A machine-learned model estimated all of the following values to approximate the stated functional; they are not calculations or measurements. Some random noise has been added.

Note that the ML-predicted HSE06 pair binding strength (energy by which the neutral pair lies below its separate neutral constituents) for the nearest-neighbour pair of Ta on the Ge sublattice and a vacancy on the Si sublattice in SiGe (F-43m) is about 2.8 eV.
The neutral-pair binding energy (positive when the pair is more stable than its separate neutral parts) obtained with ML-predicted HSE06 for an extra Fe atom between lattice sites paired with Pd on the Ge sublattice at nearest-neighbour distance in SiGe, ordered as zinc blende (the real alloy is random) is about 1.83 eV.
The ML-predicted HSE06 result for the total vacancy-dopant binding energy of a single Ga2NV defect in germanium (remark: all defects neutral) is 2.7 eV.
If you need the cumulative binding energy for a vacancy decorated with three Se and one Al on adjacent substitutional sites in Ge (remark: all defects neutral), ML-predicted HSE06 gives about 6.63 eV.
Here the incremental binding energy (separate cluster and interstitial minus the combined complex, all neutral) for a vacancy whose nearest neighbours include three Al in silicon after capturing interstitial Au is given by ML-predicted HSE06 as about 4.8 eV.
Property: neutral-state binding energy; system: a single Hf interstitial immediately neighbouring substitutional Pd on the Ge site in Ge; ML-predicted HSE06 value: about 2.00 eV.
The binding energy (separated minus paired, all defects neutral) obtained with ML-predicted HSE06 for a pair of adjacent defects in Ge (Fd-3m) comprising F at an interstitial site and substitutional Ba on the Ge site is 1.38 eV.
